Estimates, from a fitted model

For each compound: ML-estimated lattice parameter a [nm]; ML-estimated thermal conductivity [W/(m K)]
Au$_3$Ga$_7$Ce (No. 167) = 0.842 15.4
Pb$_2$Ga (No. 140) = 0.688 15.8
AgFeC$_4$As$_4$ (No. 215) = 0.744 4.32
Co$_{16}$In$_6$Ge$_7$ (No. 225) = 0.5451 10.7
BaB$_2$NiS$_5$ (No. 140) = 0.876 1.67
Pr$_{0.03}$La$_{2.97}$InO (No. 221) = 0.5059 22.0
Zn$_4$Gd$_8$Sr$_5$O$_{21}$ (No. 87) = 0.826 1.72
Zn0.98Al0.02S (P63mc) = 0.3847 13.0